Machine-learning estimates, not calculations

Task: estimate the ML-HSE result for Mn substituting for Ti paired with a Ti vacancy in anatase (titania) (remark: shallow levels aren't counted).
Answer: (+1/0) level relative to the valence band maximum 1.41 eV

Task: estimate the surrogate HSE result for As on C's site next to vanadium (V, which isn't a vacancy) on C's site in C in Fd-3m (remark: shallow levels aren't counted).
Answer: (+2/+1) level relative to the valence band maximum 1.02 eV

Task: estimate the ML-HSE result for Mg substituting for Si paired with P substituting for Si in sinoite (disilicon dinitride oxide) (remark: shallow levels aren't counted).
Answer: (+1/0) level relative to the valence band maximum 0.68 eV

Q: What does ML-estimated HSE give for Ga on O's site next to Li on Si's site in α-quartz SiO2 in P3221 (remark: shallow levels aren't counted)?
A: The (−3/−4) level's depth below the conduction band minimum is 0.58 eV.

Q: What does ML-estimated HSE give for I on O's site next to W on Hf's site in HfZrO4 in Pc (an ordered alloy) (remark: shallow levels aren't counted)?
A: The (+1/0) level's depth below the conduction band minimum is 1.28 eV.

Q: What does ML-predicted HSE give for C substituting for Ge paired with Ti substituting for Ge in rutile germanium oxide in P4_2/mnm?
A: The pair binding energy for neutral defects (positive = bound) is 0.22 eV.

Q: What does surrogate HSE give for the Na interstitial paired with an O interstitial in A-lanthanum(III) oxide?
A: The pair binding energy for (Na_i-O_i)•• from Na_i• + O_i• (positive = bound) is -0.02 eV.

Q: What does ML-HSE give for C substituting for O paired with Sn substituting for Zn in wurtzite zinc(II) oxide?
A: The pair binding energy for (C_O-Sn_Zn)• from C_O′ + Sn_Zn•• (positive = bound) is 1.98 eV.

Task: estimate the surrogate HSE result for Ta substituting for Ga paired with Ta substituting for Ga in wurtzite gallium(III) nitride.
Answer: pair binding energy for (Ta_Ga-Ta_Ga)•• from Ta_Ga• + Ta_Ga• (positive = bound) 0.36 eV

Q: What does ML-estimated HSE give for a C vacancy paired with a Si interstitial in 4H-silicon carbide?
A: The pair binding energy for (V_C-Si_i)× from V_C× + Si_i× (positive = bound) is 5.67 eV.

Q: What does ML-estimated HSE give for Cu substituting for In paired with Ga substituting for In in bixbyite indium sesquioxide?
A: The pair binding energy for (Cu_In-Ga_In)• from Cu_In• + Ga_In× (positive = bound) is 0.24 eV.

Q: What does estimated HSE give for Mg substituting for B paired with a B vacancy in zinc blende boron nitride?
A: The pair binding energy for (Mg_B-V_B)′′ from Mg_B′ + V_B′ (positive = bound) is 0.58 eV.

Task: estimate the ML-HSE result for Hf substituting for Si paired with the Na interstitial in β-silicon nitride in P6_3/m.
Answer: pair binding energy for Fermi level at the conduction band minimum (positive = bound) 0.31 eV

Task: estimate the surrogate HSE result for In on Ge's site next to Zn on Ge's site in diamond-cubic Ge in Fd-3m.
Answer: pair binding energy for Fermi level in the middle of the gap (positive = bound) -0.64 eV

Q: What does ML-estimated HSE give for Na substituting for Hf paired with the Co interstitial in monoclinic hafnium dioxide (remark: shallow levels aren't counted)?
A: The (0/−1) level relative to the valence band maximum is 2.07 eV.

Q: What does surrogate HSE give for Sn substituting for Mo paired with Zr substituting for Mo in 2H-molybdenum(IV) sulfide in P6_3/mmc?
A: The pair binding energy for neutral defects (positive = bound) is 0.27 eV.